Crystal & Space group & Theory & Electron effective mass [electron masses] \\
\hline
KYHgTe3 & Cmcm & ML-r2SCAN+rVV10 & 0.34 \\
Ga18H20CuMg6O14 & P-1, No. 2 & ML-r2SCAN+rVV10 & 2.16 \\
NaMoS2 & P63/mmc, No. 194 & ML-r²SCAN & 0.79 \\
Mn2FeO3 & Cm, No. 8 & ML-r2SCAN+U & 0.40 \\
SrNbWO6 & Pc, No. 7 & ML-r2SCAN+U & 1.47 \\
Ga(SH)S & Pna21, No. 33 & ML-r²SCAN & 0.50 \\
K3NaO2 & Ibam, No. 72 & ML-r2SCAN+rVV10 & 0.42 \\
NaInCl4 & P2/c & ML-r2SCAN+rVV10 & 0.65 \\
LiZr2(PO4)3 (lithium zirconium phosphate) & R-3c, No. 167 & ML-r²SCAN & 6.8 \\
Ba2LaMo2TaO8 & P4/mmm, No. 123 & ML-r2SCAN+U & 0.69 \\
GdMgAlTiO6 & Pc & ML-r2SCAN+U & 6.3 \\
Gd6MoWO15 & R-3, No. 148 & ML-r2SCAN+rVV10 & 7.3 \\